MgSe/InP interface, (001) orientation, at the in-plane lattice constant of InP by ML-HSE06 + SOC (remark: this method failed a lab check) => electron barrier from the first layer into the second -0.79 eV
Ti solute in Pd at 500 K by ML-r2SCAN meta-GGA => free energy of segregation to grain boundaries -0.03 eV
W28H34Br8O4Se2 [P-1, #2] by ML-HSE06 hybrid DFT => estimated band gap 2.28 eV
alpha-PbO2-type MnF2 by ML-r2SCAN+U (remark: without LO-TO splitting) => top optical phonon 464 cm-1
Pt2NiGe [I4/mmm] by ML-r2SCAN meta-GGA => bulk modulus 228 GPa
rubidium bismuth chloride RbBiCl4 [Cmc21, #36], (041) surface, from the bulk band edges by ML-HSE06 hybrid DFT => ionization energy 7.22 eV
Ag3SeO4F(110) slab [P-43m, #215] by ML-r2SCAN meta-GGA => ionization energy 6.38 eV
MgAg on β-Ga2O3(100) by ML-r2SCAN with HSE06 band edges (remark: this method failed a lab check) => electron barrier 0.09 eV
PaNi3Al9 [R32] by ML-r2SCAN meta-GGA => phonon-limited resistivity at 300 K 21.3 μΩ cm
strontium yttrium fluoride SrY2F8 [P4/mmm, #123] by ML-r2SCAN meta-GGA => hole mass 3.7 m_e
V2NiO [P63/mmc], (0001) surface by ML-r2SCAN meta-GGA => surface energy 1.87 J/m2
Al2GaNi3Pt2 intermetallic [P21, #4] by ML-r2SCAN meta-GGA => estimated band gap 0.00 eV
bilayer Cr2TaSe4 by ML-r2SCAN+rVV10 (remark: this method failed a lab check) => work of separation 0.374 J/m²
a-Si28.9B8.4Al2.8O29.9N29.9 by ML-r2SCAN+rVV10 (remark: a learned potential made the glass) => formation energy -1.87 eV/atom
Ga2S2Se [Cc, #9] by ML-r2SCAN+rVV10 (remark: without LO-TO splitting) => top optical phonon 387 cm-1
tantalum fluoride TaF5 [Pnma, #62] by ML-HSE06 hybrid DFT => estimated band gap 7.91 eV